Neural-network predictions for known or invented materials (not simulated directly)

At the ML-r2SCAN+rVV10 with HSE06 band edges level, Fm-3m Au(111) on Cmcm BaZnOS(001) (remark: this method failed a lab check) shows an electron Schottky barrier of 2.23 eV.
At the ML-r2SCAN+rVV10 with HSE06 band edges level, a film of Ag$_3$Sn(001) [Pmmn] on MgS(100) [Fm$\bar{3}$m] (remark: this method failed a lab check) shows an electron Schottky barrier of 1.69 eV.
According to ML-r2SCAN+rVV10 with HSE06 band edges, a film of NiGe(001) [Pnma] on RbDyS$_2$(10$\bar{1}$1) [R$\bar{3}$m], lattice match 3 (remark: this method failed a lab check; 4f levels left out) has an electron Schottky barrier of 0.83 eV.
At the ML-r2SCAN+rVV10 with HSE06 band edges level, a film of YP(100) [Fm$\bar{3}$m] on RhF$_3$(10$\bar{1}$4) [R$\bar{3}$c] (remark: this method failed a lab check) shows an electron Schottky barrier of 1.38 eV.
According to ML-r2SCAN+rVV10 with HSE06 band edges, a film of BiTi$_8$O$_7$(010) [Cmmm] on GeF$_2$(101) [P2$_1$2$_1$2$_1$] (remark: this method failed a lab check) has an electron Schottky barrier of 1.91 eV.
At the ML-r2SCAN+rVV10 with HSE06 band edges level, a film of NbB$_2$(11$\bar{2}$0) [P6/mmm] on BaTiO$_3$(11$\bar{2}$0) [R3m] (remark: this method failed a lab check) shows an electron Schottky barrier of 0.33 eV.
At the ML-r2SCAN+rVV10 with HSE06 band edges level, a film of NiSb(10$\bar{1}$0) [P6$_3$/mmc] on BaMg$_2$Sb$_2$(0001) [P$\bar{3}$m1] (remark: this method failed a lab check) shows an electron Schottky barrier of 0.76 eV.
At the ML-r2SCAN+rVV10 with HSE06 band edges level, a film of As(0001) [R$\bar{3}$m] on LaAlO$_3$(10$\bar{1}$4) [R$\bar{3}$c] (remark: this method failed a lab check) shows an electron Schottky barrier of 1.82 eV.
According to ML-r2SCAN+rVV10 with HSE06 band edges, a film of HfSi$_2$(021) [Cmcm] on BaSe$_3$(001) [P$\bar{4}$2$_1$m], lattice match 2 (remark: this method failed a lab check) has an electron Schottky barrier of 0.54 eV.
According to ML-r2SCAN+rVV10 with HSE06 band edges, a film of Pd$_4$S(001) [P$\bar{4}$2$_1$c] on Bi$_2$O$_2$Te(101) [I4/mmm] (remark: this method failed a lab check) has an electron Schottky barrier of -0.24 eV.
At the ML-r2SCAN+rVV10 with HSE06 band edges level, a film of LuPd(111) [Pm$\bar{3}$m] on Cu$_2$CdSnTe$_4$(001) [I$\bar{4}$2m] (remark: this method failed a lab check) shows an electron Schottky barrier of 0.28 eV.
According to ML-r2SCAN+rVV10 with HSE06 band edges, R-3m PdCoO2(01-12) on F-43m BP(110), fit 2 (remark: this method failed a lab check) has an electron Schottky barrier of 1.11 eV.
According to ML-r2SCAN+rVV10 with HSE06 band edges, Fm-3m TiN(100) on P213 FeSi(110) (remark: this method failed a lab check) has an electron Schottky barrier of 0.77 eV.
At the ML-r2SCAN+rVV10 with HSE06 band edges level, P63/mmc WB2(0001) on Pnma LaScO3(100) (remark: this method failed a lab check) shows an electron Schottky barrier of 1.83 eV.
At the ML-r2SCAN+rVV10 with HSE06 band edges level, Fm-3m Pb(110) on R-3m Ba3V2O8(01-12), fit 3 (remark: this method failed a lab check) shows an electron Schottky barrier of 1.21 eV.
At the ML-r2SCAN+rVV10 with HSE06 band edges level, I4/mmm HfH2(101) on I4/mcm Ba3SiO5(001) (remark: this method failed a lab check) shows an electron Schottky barrier of 2.46 eV.
At the ML-r2SCAN+rVV10 with HSE06 band edges level, a film of Ag$_2$F(10$\bar{1}$0) [P$\bar{3}$m1] on MgSb$_2$O$_6$(001) [P4$_2$/mnm] (remark: this method failed a lab check) shows an electron Schottky barrier of 1.29 eV.
At the ML-r2SCAN+rVV10 with HSE06 band edges level, a film of Ba$_3$SnO(100) [Pm$\bar{3}$m] on AlInP$_2$(100) [P$\bar{4}$m2] [zincblende (110)] (remark: this method failed a lab check) shows an electron Schottky barrier of 1.00 eV.
According to ML-r2SCAN+rVV10 with HSE06 band edges, a film of TiN(100) [Fm$\bar{3}$m] on SiC$_2$N$_4$(100) [Pn$\bar{3}$m], lattice match 2 (remark: this method failed a lab check) has an electron Schottky barrier of 2.93 eV.
At the ML-r2SCAN+rVV10 with HSE06 band edges level, a film of Al(111) [Fm$\bar{3}$m] on ZrO$_2$(101) [P4$_2$/nmc] (remark: this method failed a lab check) shows an electron Schottky barrier of 1.18 eV.
According to ML-r2SCAN+rVV10 with HSE06 band edges, a film of C(0001) [P6$_3$/mmc] on CdSe(110) [F$\bar{4}$3m] (remark: this method failed a lab check) has an electron Schottky barrier of -0.03 eV.
According to ML-r2SCAN+rVV10 with HSE06 band edges, a film of Al(110) [Fm$\bar{3}$m] on Bi$_2$OS$_2$(001) [P4/nmm] (remark: this method failed a lab check) has an electron Schottky barrier of -0.47 eV.
At the ML-r2SCAN+rVV10 with HSE06 band edges level, a film of TiC(100) [Fm$\bar{3}$m] on ThNiSn(100) [F$\bar{4}$3m] (remark: this method failed a lab check) shows an electron Schottky barrier of 0.01 eV.
At the ML-r2SCAN+rVV10 with HSE06 band edges level, Fm-3m Ag(100) on C2/c Y2MoO6(010) (remark: this method failed a lab check) shows an electron Schottky barrier of 0.28 eV.